# Output of a DFT surrogate for possibly hypothetical materials (not calculations)

Task: estimate the ML-r²SCAN with HSE06 band edges result for BaSi₆/Si(001) (remark: this method failed a lab check).
Answer: φBp 0.64 eV

Task: estimate the ML-r²SCAN with HSE06 band edges result for TiTe/AlN(0001̄) (remark: this method failed a lab check).
Answer: φBp 3.62 eV

Q: What does ML-r²SCAN with HSE06 band edges give for VP on diamond(110) (remark: this method failed a lab check)?
A: The φBp is 1.05 eV.

Task: estimate the ML-r²SCAN with HSE06 band edges result for WC/Si(111), with segregated Ti (remark: this method failed a lab check).
Answer: φBp 0.67 eV

Q: What does ML-r²SCAN with HSE06 band edges give for LaPd5 on Si(001), with segregated Li (remark: this method failed a lab check)?
A: The φBp is 0.59 eV.

Q: What does ML-r²SCAN with HSE06 band edges give for Tm on β-Ga2O3(010) (remark: this method failed a lab check; 4f levels left out)?
A: The φBp is 4.18 eV.

Task: estimate the ML-r²SCAN with HSE06 band edges result for Y₃Au₂/4H-SiC(0001̄) (remark: this method failed a lab check).
Answer: φBp 1.49 eV

Task: estimate the ML-r²SCAN with HSE06 band edges result for TaNi₂/GaN(0001) (remark: this method failed a lab check).
Answer: φBp 2.42 eV

Task: estimate the ML-r²SCAN with HSE06 band edges result for NbC/AlN(101̄0) (remark: this method failed a lab check).
Answer: φBp 3.03 eV

Task: estimate the ML-r²SCAN with HSE06 band edges result for Yb/diamond(110) (remark: this method failed a lab check).
Answer: φBp 1.10 eV

Q: What does ML-r²SCAN with HSE06 band edges give for TaS₂/O-terminated diamond(001) (remark: this method failed a lab check)?
A: The φBp is 2.40 eV.

Q: What does ML-r²SCAN with HSE06 band edges give for ScCo/GaSb(110) (remark: this method failed a lab check)?
A: The φBp is 0.33 eV.

Q: What does ML-r²SCAN with HSE06 band edges give for Sc3CoC4 on AlP(001) (remark: this method failed a lab check)?
A: The φBp is 1.93 eV.

Task: estimate the ML-r²SCAN with HSE06 band edges result for Pt₃Te₄/SiGe(001) (remark: this method failed a lab check).
Answer: φBp 0.24 eV

Task: estimate the ML-r²SCAN with HSE06 band edges result for NiSb on diamond(001) (remark: this method failed a lab check).
Answer: φBp 0.87 eV

Task: estimate the ML-r²SCAN with HSE06 band edges result for TaN/β-Ga₂O₃(010) (remark: this method failed a lab check).
Answer: φBp 3.98 eV